Neural-network predictions for real and hypothetical materials (not calculations):

Task: estimate the ML-DFT (r2SCAN) result for Ru3La on top of Al2O3 (remark: a learned potential made the glass; this method failed a lab check).
Answer: effective work function (EWF) 3.49 eV

Q: What does ML-r2SCAN with HSE06's shift give for amorphous Sn63Ge21W16 oxide (remark: a learned potential made the glass; this method failed a lab check)?
A: The predicted E_Tauc is 3.32 eV.

Q: What does ML-DFT (r2SCAN) give for the interchange of one Sr atom and one Zr atom in Sr2ZrO4 (Pnma) (charge: 0)?
A: The antisite pair formation energy (nearby sites) is 2.43 eV.

Q: What does ML-hybrid DFT (HSE06) give for Ba3Mg2TaTe2O12 (Fmmm)?
A: The predicted band gap is 0.00 eV.

Task: estimate the ML-r2SCAN+rVV10 with HSE06 band edges result for P63/mmc C(0001) on Pnma CaCdO2(101) (remark: this method failed a lab check).
Answer: Schottky barrier Φ_n 1.87 eV

Task: estimate the ML-hybrid DFT (HSE06) result for Ho at the Mg position in MgSiAs2 (I-42d) (remark: further charges may be stable; 4f levels left out).
Answer: charge-state transition level (+/0) referenced to the VBM 1.74 eV

Q: What does ML-HSE06+SOC give for GaAs/GaP on a (001) GaAs substrate (remark: this method failed a lab check)?
A: The band offset VBM(GaAs) − VBM(GaP) is 0.28 eV.

Task: estimate the ML-r2SCAN, quasi-harmonic to first order result for YAgO2 (R-3m).
Answer: mean linear thermal expansion coefficient at room temperature from r2SCAN 3.2 10⁻⁶/K

Q: What does ML-DFT (r2SCAN) give for Ti2Cr3Si (P63/mmc)?
A: The plasma frequency is 3.50 eV.

Task: estimate the ML-DFT (r2SCAN) result for Dy4SnTe3 (I4/mmm).
Answer: formation enthalpy -1.45 eV per atom

Task: estimate the ML-DFT (r2SCAN) result for Tl2(NH2)F5 (C2).
Answer: formation enthalpy -1.63 eV per atom

Q: What does ML-DFT (r2SCAN) give for crystalline Co3NbC4 on top of Al2O3, with 2 O/nm² at the interface (remark: a learned potential made the glass; this method failed a lab check)?
A: The effective work function (EWF) is 4.18 eV.

Q: What does ML-DFT (r2SCAN) give for Sr2PdCuN (P4/mmm)?
A: The predicted band gap is 0.00 eV.

Q: What does an ML model of a learned potential give for a-Ge18Si21Te32Se29?
A: The density (d) is 4.12 g/cc.

Task: estimate the ML-DFT (r2SCAN) result for a neutral Ca vacancy in Ca4Pt2Zn5 (P2/m) (Ca-rich).
Answer: ΔE_f 2.21 eV

Q: What does ML-DFT (r2SCAN) give for HfInB (P-3m1)?
A: The formation enthalpy is -0.61 eV per atom.

Task: estimate the ML-DFT (r2SCAN) result for Pr2CaVN (C2/m) (remark: 4f levels left out).
Answer: predicted band gap 0.00 eV

Q: What does ML-DFT (r2SCAN) give for the (103) MnRu2Si3 surface (P212121)?
A: The specific surface energy is 1.85 J m⁻².

Task: estimate the ML-r2SCAN+rVV10 result for amorphous 75.8TeO2-24.2In2O3 (mol%) (remark: a learned potential made the glass).
Answer: energy of formation ΔE_f -1.40 eV per atom

Task: estimate the ML-r2SCAN+rVV10 with HSE06 band edges result for the Zn (0001)–1L GeSe interface (remark: this method failed a lab check).
Answer: Schottky barrier Φ_n 0.81 eV

Q: What does ML-DFT (r2SCAN) give for the (10-11) Gd2Ru3Al surface (P63/mmc)?
A: The WF is 3.05 eV.

Q: What does ML-r2SCAN+rVV10 give for amorphous 51.3SnO2-36.6ZnO-4.7In2O3-7.3GeO2 (mol%) (remark: a learned potential made the glass)?
A: The mass per unit volume is 6.24 g/cc.

Q: What does ML-r2SCAN+rVV10 give for the TiSe2–1L BiOCl interface?
A: The rigid work of separation is 0.22 J m⁻².

Q: What does an ML model of a dielectric-dependent hybrid+SOC give for NaSbO3/SrZrxHf1−xO3 (x = 0.5) on a (001) CaHfO3 substrate (remark: this method failed a lab check)?
A: The band offset VBM(NaSbO3) − VBM(SrZr0.5Hf0.5O3) is -0.25 eV.

Q: What does ML-DFT (r2SCAN) give for the (11-1) ordered Hf0.5Zr0.5F4 surface (C2)?
A: The ionisation energy is 10.19 eV.

Q: What does ML-HSE06 on a learned potential's paths give for vacancy-mediated O self-diffusion in ordered InGa0.5Al0.5O3 (P-1) (ion charge: -2, path: the easiest)?
A: The diffusion barrier is 1.13 eV.

Task: estimate the ML-r2SCAN+rVV10 result for amorphous As35Y34Ag31 (remark: a learned potential made the glass).
Answer: mass per unit volume 6.61 g/cc

Task: estimate the ML-r2SCAN with HSE06 band edges result for N at the Se position in FeSe2 (Pnnm) (in the growth that favours it most) (remark: further charges may be stable).
Answer: ΔH_f (E_F = E_VBM + E_g/2) 4.28 eV

Task: estimate the ML-r2SCAN with HSE06 band edges result for a WP2/AlN (000-1) Schottky contact (remark: this method failed a lab check).
Answer: Schottky barrier Φ_n 2.38 eV

Q: What does ML-r2SCAN+U give for Tl2Si2MoCO12 (P321)?
A: The B_0 is 87 GPa.

Q: What does ML-r2SCAN with HSE06's shift give for a-Ge34Te15Se51 (remark: a learned potential made the glass; this method failed a lab check)?
A: The predicted E_Tauc is 1.08 eV.

Task: estimate the ML-r2SCAN+rVV10 result for the ZrSiSe–1L SnSe2 interface.
Answer: rigid work of separation 0.25 J m⁻²